Machine-learning estimates, not calculations

We ran estimated HSE06 on the potassium-beryllium pair (KAl–BeAl) in sapphire (Al$_{2}$O$_{3}$) and found that its complex binding energy for Be$_\text{Al}$[+1] + K$_\text{Al}$[0] ⇌ (Be$_\text{Al}$-K$_\text{Al}$)[+1] (> 0 is attractive) is 2.14 eV. When the germanium-iron pair (GeMo–FeMo) in molybdenite (MoS$_{2}$) [P6$_{3}$/mmc, No. 194] is calculated with surrogate HSE06, the complex binding energy for neutral defects (> 0 is attractive) is -0.08 eV. We ran surrogate HSE06 on F on O's site next to Mn on In's site in InGaZnO4 [P2/m] (an ordered alloy) and found that its complex binding energy for neutral defects (> 0 is attractive) is 0.14 eV. We ran ML-estimated HSE06 on the silicon-magnesium pair (Si$_\text{i}$–Mg$_\text{Si}$) in 4H-SiC and found that its complex binding energy for neutral defects (> 0 is attractive) is 5.52 eV. When the rhenium-lanthanum pair (ReHf–LaHf) in monoclinic HfO$_{2}$ [P2$_{1}$/c, No. 14] is calculated with ML-predicted HSE06, the complex binding energy for La$_\text{Hf}$[-1] + Re$_\text{Hf}$[-2] ⇌ (La$_\text{Hf}$-Re$_\text{Hf}$)[-3] (> 0 is attractive) is -0.09 eV. We ran ML-estimated HSE06 on the copper-vacancy pair (Cu$_\text{i}$–V$_\text{N}$) in c-BN and found that its complex binding energy for V$_\text{N}$[+1] + Cu$_\text{i}$[+1] ⇌ (V$_\text{N}$-Cu$_\text{i}$)[+2] (> 0 is attractive) is 1.43 eV. We ran estimated HSE06 on Be on Si's site next to interstitial Fe in diamond cubic Si [Fd-3m] and found that its complex binding energy for Be$_\text{Si}$[-2] + Fe$_\text{i}$[+1] ⇌ (Be$_\text{Si}$-Fe$_\text{i}$)[-1] (> 0 is attractive) is 1.2 eV. We ran ML-estimated HSE06 on the iron-arsenic pair (FeSi–AsSi) in α-quartz SiO$_{2}$ [P3$_{2}$21, No. 154] and found that its complex binding energy for As$_\text{Si}$[+1] + Fe$_\text{Si}$[0] ⇌ (As$_\text{Si}$-Fe$_\text{Si}$)[+1] (> 0 is attractive) is 0.24 eV. When Be on C's site next to Pd on C's site in C [Fd-3m] is calculated with ML-HSE06, the complex binding energy for Be$_\text{C}$[0] + Pd$_\text{C}$[+1] ⇌ (Be$_\text{C}$-Pd$_\text{C}$)[+1] (> 0 is attractive) is 6.09 eV. We ran estimated HSE06 on the vacancy-sodium pair (VGa–NaGa) in GaN and found that its complex binding energy for Na$_\text{Ga}$[-2] + V$_\text{Ga}$[-2] ⇌ (Na$_\text{Ga}$-V$_\text{Ga}$)[-4] (> 0 is attractive) is -1.11 eV. We ran surrogate HSE06 on the tantalum-strontium pair (TaHf–SrZr) in ordered Hf$_{0.5}$Zr$_{0.5}$O$_{2}$ [Pc, No. 7] (an ordered alloy) and found that its complex binding energy for Sr$_\text{Zr}$[-2] + Ta$_\text{Hf}$[-1] ⇌ (Sr$_\text{Zr}$-Ta$_\text{Hf}$)[-3] (> 0 is attractive) is -0.04 eV. We ran estimated HSE06 on the copper-sodium pair (Cu$_\text{i}$–Na$_\text{Zn}$) in ZnO and found that its complex binding energy for neutral defects (> 0 is attractive) is 3.4 eV. We ran surrogate HSE06 on the carbon-barium pair (C$_\text{i}$–Ba$_\text{Zr}$) in monoclinic ZrO$_{2}$ and found that its complex binding energy for neutral defects (> 0 is attractive) is 4.06 eV. We ran surrogate HSE06 on the tin-scandium pair (SnAl–ScAl) in AlN and found that its complex binding energy for Fermi level in the middle of the gap (> 0 is attractive) is -0.02 eV. We ran ML-predicted HSE06 on the magnesium-arsenic pair (MgGa–AsGa) in β-Ga$_{2}$O$_{3}$ [C2/m, No. 12] and found that its complex binding energy for Fermi level at the conduction band minimum (> 0 is attractive) is 0.1 eV. We ran ML-estimated HSE06 on Ca on Ga's site next to Ca on Ga's site in CuAu-I ordered InGaAs2 [P-4m2] (an ordered alloy) and found that its complex binding energy for Fermi level in the middle of the gap (> 0 is attractive) is -0.43 eV.